Surrogate-model predictions

With estimated r2SCAN+rVV10, we obtain for Nb-terminated NbB<sub>2</sub>(0001) covered by Mo(110) (remark: this method has passed no lab check, and failed one on pairs that react) an interfacial work of separation of 5.5 J m-2.
With estimated r2SCAN+rVV10, we obtain for cubic TbHg(100) on top of rhombohedral NiTiO<sub>3</sub>(0001) (remark: this method failed a lab check: work of separation) an interfacial work of separation of 3.4 J m-2.
Calculations on tetragonal WB(001) on top of cubic Th(100) with estimated r2SCAN+rVV10 yield an interfacial work of separation of 3.6 J m-2.
Calculations on hexagonal ZrTe(10-11) on top of cubic ThTe(100) with estimated r2SCAN+rVV10 yield an interfacial work of separation of 2.5 J m-2.